According to an ML model of a learned potential, Si–Al–Y–O glass (16.2 at.% Si, 10.7 at.% Al, 9.9 at.% Y and 63.2 at.% O) has a density of 3.26 g/cm3.

At the ML-HSE06 hybrid DFT level, O_P in AsCa6PSb2 (P2_1/c) (remark: further charges may be stable) shows a (0/+1) thermodynamic transition level above the valence band edge of 1.53 eV.

At the ML-r2SCAN meta-GGA level, the (210) surface of Hf2TcOs (Fm-3m) shows a workfunction of 3.89 eV.

According to an ML model of a dielectric-dependent hybrid with spin–orbit coupling, the LaYO3/LaAlxY1−xO3 (x = 0.5) interface (substrate: KNbO3(001)) (remark: this method failed a lab check) has a ΔEc (LaAl0.5Y0.5O3 relative to LaYO3) of -0.20 eV.

According to ML-r2SCAN+rVV10 with HSE06 band edges, Sb(0001) on HfGeO4(001) (scheelite structure) has a φBn of 1.89 eV.

At the ML-HSE06 hybrid DFT level, S_O in AsNO3Sr2 (Pnma) (remark: further charges may be stable) shows a (0/+1) thermodynamic transition level above the valence band edge of 0.93 eV.

According to an ML model of a dielectric-dependent hybrid with spin–orbit coupling, β-Al1.5In0.5O3/β-Al0.75In0.25GaO3 on β-Al1.5In0.25Ga0.25O3(001) (remark: this method failed a lab check) has a ΔEv (β-Al1.5In0.5O3 relative to β-Al0.75In0.25GaO3) of -0.20 eV.

At the ML-r2SCAN meta-GGA level, OPtSc3 (Cmcm) shows a formation energy from the elements of -1.87 eV atom⁻¹.